IIRC the ML-estimated bulk modulus of MgPd3S4 is around 110 GPa.
As for Zn3NiO4, its ML-estimated fundamental gap is 3.0 eV.
Figure 3. Structure of Ni3Mo2, whose ML-estimated thermal expansion coefficient is 11 10⁻⁶/K.
As for Sr2Co2Sn2Se9, its ML-estimated Debye temperature is 170 kelvins.
Lab notebook, p. 12: CeP2Ir2, ML-estimated Debye temperature = 318 K
Ba3Sn0.99Bi2.01Se8 sample notes — ML-estimated fundamental band gap should be 0.77 electronvolts.
Among its properties, BCd has an ML-estimated formation energy of 0.11 eV/at..
Note that the room-temperature ML-estimated average volume per atom of Fe11Ru6Si6 is 12.11 Å³.
The room-temperature ML-estimated lattice constant c of KSi7 [R-3m] is 7.9 ångströms.
SrCl0.15Br0.85F datasheet
ML-estimated incompressibility (typ.): 51 GPa
The room-temperature ML-estimated thermal conductivity κ of Ca0.77Ba0.23F2 comes to 4.71 W m⁻¹ K⁻¹.
Li4V2O7 (P212121, no. 19) is characterized by a room-temperature ML-estimated static dielectric constant of 6.6.